Estimates, from a fitted model

For each compound: ML-estimated band gap [eV]; ML-estimated formation enthalpy per atom [eV/atom]
Sr0.3ZnCu1.7WO6 2.2 -1.7
Mg0.77Hg0.23S 3.0 -1.3
Sc₂Te₁.₄₇Se₁.₅₃ 0.77 -1.6
Ge₂TeSnS₈ 2.1 -0.33
AgSbS₁.₀₉Se₀.₉₁ 1.4 -0.23
Cs₈TiBi₄I₁₈Br₆ 1.6 -1.1
Dy(GaS₂)₃ 2.8 -1.3
CoRuSb₆ 0.27 -0.18
Fe2IrAg2Se5 0.39 -0.30
V2La2BrS9 1.5 -1.4
CaFeTe₀.₇Se₀.₃O 1.4 -1.7
Ga1.48Tl0.5S2.52 3.0 -0.9
Cs₂FeAgBr₆ 1.5 -1.3
Ag₅GaSe₄ 1.0 -0.27
AgSb₀.₈₅P₀.₁₅Se₂ 1.2 -0.19
B₀.₅Al₀.₅GaSb₂ 0.9 -0.09